These calculated values have been blurred a little, so none is exact

With approximate HSE06, we obtain for a S_O substitution next to a S_O substitution in monoclinic HfO2 (P21/c) (remark: S_O–S_O(+6) may not be converged; the host may rearrange around S_O–S_O(+6); a level of S_O–S_O may be missing) a defect-pair binding energy for S_O(+2) + S_O(+4) → S_O–S_O(+6) of -0.29 eV.